Task: estimate the ML-r²SCAN result for Ca2AlAgSnF12 (P312).
Answer: ab-plane effective electron mass 0.71 mₑ

Task: estimate the ML-r²SCAN result for tetragonal HfSnO4 (I41md, no. 109).
Answer: ab-plane effective electron mass 0.41 mₑ

Q: What does ML-r²SCAN+rVV10 give for trigonal Mg2Sc2Se4S (P-3m1, no. 164)?
A: The ab-plane effective electron mass is 0.48 mₑ.

Task: estimate the ML-r²SCAN result for Tl2S3 (P6322).
Answer: ab-plane effective electron mass 0.33 mₑ

Task: estimate the ML-r²SCAN result for trigonal AgScW2O8 (P-3m1, no. 164).
Answer: ab-plane effective electron mass 1.19 mₑ

Task: estimate the ML-r²SCAN result for trigonal YLiBaF6 (P-31c, no. 163).
Answer: ab-plane effective electron mass 0.64 mₑ

Q: What does ML-r²SCAN give for Cd4TeS3 (P-4m2)?
A: The ab-plane effective electron mass is 0.139 mₑ.

Task: estimate the ML-r²SCAN+rVV10 result for trigonal Y2SiBr2 (P-3m1, no. 164).
Answer: ab-plane effective electron mass 0.252 mₑ

Q: What does ML-r²SCAN+rVV10 give for trigonal SrYAgF6 (P-31c, no. 163)?
A: The ab-plane effective electron mass is 0.65 mₑ.

Q: What does ML-r²SCAN+rVV10 give for tetragonal C25H20Cl4O8S4Si (I-4, no. 82)?
A: The ab-plane effective electron mass is 11.1 mₑ.

Task: estimate the ML-r²SCAN+rVV10 result for rhombohedral Sr3BeBr8 (R-3m, no. 166).
Answer: ab-plane effective electron mass 0.42 mₑ

Q: What does ML-r²SCAN+rVV10 give for trigonal KRb2NaP2H2 (P-3m1, no. 164)?
A: The ab-plane effective electron mass is 0.33 mₑ.

Task: estimate the ML-r²SCAN+rVV10 result for rhombohedral Cs4Np2PtPbS4I10 (R3, no. 146).
Answer: ab-plane effective electron mass 8.6 mₑ

Task: estimate the ML-r²SCAN result for tetragonal ScGeSbO6 (P42nm, no. 102).
Answer: ab-plane effective electron mass 0.44 mₑ

Q: What does ML-r²SCAN give for tetragonal MgScON (P4/mmm, no. 123)?
A: The ab-plane effective electron mass is 0.239 mₑ.

Q: What does ML-r²SCAN give for hexagonal Al(CO3)F (P-62m, no. 189)?
A: The ab-plane effective electron mass is 1.80 mₑ.

Task: estimate the ML-r²SCAN+U result for rhombohedral TlVFeSO8 (R-3, no. 148).
Answer: ab-plane effective electron mass 2.66 mₑ

Task: estimate the ML-r²SCAN+rVV10 result for trigonal K3IBr2 (P-3m1, no. 164).
Answer: ab-plane effective electron mass 0.39 mₑ

Q: What does ML-r²SCAN+rVV10 give for tetragonal KNa2Pb2Br7 (I4/mmm, no. 139)?
A: The ab-plane effective electron mass is 0.224 mₑ.

Task: estimate the ML-r²SCAN result for trigonal BaAc2ZnO5 (P31, no. 144).
Answer: ab-plane effective electron mass 0.51 mₑ

Task: estimate the ML-r²SCAN result for tetragonal Be3In2Ga4Te12 (I-4, no. 82).
Answer: ab-plane effective electron mass 0.43 mₑ

Task: estimate the ML-r²SCAN+rVV10 result for TlGeLu2Cl8 (P-3m1).
Answer: ab-plane effective electron mass 1.20 mₑ

Task: estimate the ML-r²SCAN result for tetragonal SrYAlTiO6 (P42/n, no. 86).
Answer: ab-plane effective electron mass 2.10 mₑ

Q: What does ML-r²SCAN+rVV10 give for tetragonal RbKCs2Te2 (P4mm, no. 99)?
A: The ab-plane effective electron mass is 0.32 mₑ.

Q: What does ML-r²SCAN+rVV10 give for tetragonal K2Na2TeS (P4mm, no. 99)?
A: The ab-plane effective electron mass is 0.30 mₑ.

Q: What does ML-r²SCAN+rVV10 give for GdAgSe2 (P-421m)?
A: The ab-plane effective electron mass is 0.48 mₑ.

Task: estimate the ML-r²SCAN result for rhombohedral KTmO2 (R-3m, no. 166).
Answer: ab-plane effective electron mass 0.61 mₑ

Task: estimate the ML-r²SCAN result for RbBa2Nb3O10 (P4/mmm).
Answer: ab-plane effective electron mass 0.30 mₑ

Q: What does ML-r²SCAN+U give for trigonal Cs3NaFe2O9 (P3m1, no. 156)?
A: The ab-plane effective electron mass is 12.1 mₑ.

Task: estimate the ML-r²SCAN result for tetragonal RbBi2Ti2TaO10 (P4mm, no. 99).
Answer: ab-plane effective electron mass 0.43 mₑ

Q: What does ML-r²SCAN give for trigonal Ag3GdNb2O8 (P-3m1, no. 164)?
A: The ab-plane effective electron mass is 0.53 mₑ.

Q: What does ML-r²SCAN give for trigonal BaPtCl6 (P-31c, no. 163)?
A: The ab-plane effective electron mass is 3.6 mₑ.